Learned estimates of DFT results for materials that may not exist:

When a-Al0.88Ta0.12OxNy (N/(N+O) = 0.5) is calculated with ML-r²SCAN+rVV10 (remark: a learned potential made the glass), the formation energy is -2.22 eV/atom.
When a-Nb2O5-SiO2-MgO-Y2O3 (25.6 mol% Nb2O5, 21.8 mol% MgO and 2.6 mol% Y2O3, balance SiO2) is calculated with ML-r²SCAN+rVV10 (remark: a learned potential made the glass), the formation energy is -2.95 eV/atom.
When a-Se53As25B12Sb10 is calculated with ML-r²SCAN+rVV10 (remark: a learned potential made the glass), the formation energy is -0.15 eV/atom.
When a-Se59Ge24Si17 is calculated with ML-r²SCAN+rVV10 (remark: a learned potential made the glass), the formation energy is -0.25 eV/atom.
We ran ML-r²SCAN+rVV10 on a-In0.81La0.19OxNy (N/(N+O) = 0.13) (remark: a learned potential made the glass) and found that its formation energy is -1.96 eV/atom.
When a-B2O3-SiO2-TiO2 (31.6 mol% B2O3 and 9.2 mol% TiO2, balance SiO2) is calculated with ML-r²SCAN+rVV10 (remark: a learned potential made the glass), the formation energy is -2.80 eV/atom.
When amorphous Sn6Al94 is calculated with ML-r²SCAN+rVV10 (remark: a learned potential made the glass), the formation energy is 0.03 eV/atom.
We ran ML-r²SCAN+rVV10 on a-Se76Te15In9 (remark: a learned potential made the glass) and found that its formation energy is -0.05 eV/atom.
We ran ML-r²SCAN+rVV10 on a-C35Si29H28O8 (mass density 1.880 g cm⁻³) (remark: a learned potential made the glass) and found that its formation energy is -0.26 eV/atom.
We ran ML-r²SCAN+rVV10 on amorphous P53In32Hf15 oxide (remark: a learned potential made the glass) and found that its formation energy is -2.50 eV/atom.
When amorphous Bi26Sn3La71 is calculated with ML-r²SCAN+rVV10 (remark: a learned potential made the glass), the formation energy is -0.59 eV/atom.
We ran ML-r²SCAN+rVV10 on a-B0.8La0.2OxNy (N/(N+O) = 0.43) (remark: a learned potential made the glass) and found that its formation energy is -2.04 eV/atom.
We ran ML-r²SCAN+rVV10 on a-Se56Te37P7 (remark: a learned potential made the glass) and found that its formation energy is 0.09 eV/atom.
We ran ML-r²SCAN+rVV10 on a-Ge53S34Te13 (remark: a learned potential made the glass) and found that its formation energy is -0.07 eV/atom.
We ran ML-r²SCAN+rVV10 on amorphous As60Ge14Se26 (remark: a learned potential made the glass) and found that its formation energy is 0.03 eV/atom.
When amorphous ZrO2/Ga2O3-doped ZnO (19.9 mol% ZrO2 and 4.7 mol% Ga2O3) is calculated with ML-r²SCAN+rVV10 (remark: a learned potential made the glass), the formation energy is -2.11 eV/atom.